A fitted model's guesses for materials that may not exist

amorphous La76Ni24 oxide / ML-r²SCAN+rVV10 (remark: a learned potential made the glass) / mean coordination of the cations 6.02
amorphous B–Mg–Si–O (14.1 at.% B, 13.7 at.% Mg, 12.5 at.% Si and 59.8 at.% O) / ML-r²SCAN+rVV10 (remark: a learned potential made the glass) / mean coordination of the cations 3.97
amorphous Ca62K23Si15 oxide / ML-r²SCAN+rVV10 (remark: a learned potential made the glass) / mean coordination of the cations 5.37
amorphous La–Hf–Zr–O (21.4 at.% La, 11.1 at.% Hf, 4.4 at.% Zr and 63.1 at.% O) / ML-r²SCAN+rVV10 (remark: a learned potential made the glass) / mean coordination of the cations 6.56